Estimated by a model fitted to DFT

{"formula": "polar orthorhombic HfO2", "case": "substitutional As on the O sublattice next to La on the Hf site", "xc": "surrogate HSE06", "remark": "shallow levels aren't counted", "transition level above valence band (+6/+4) [eV]": 1.16}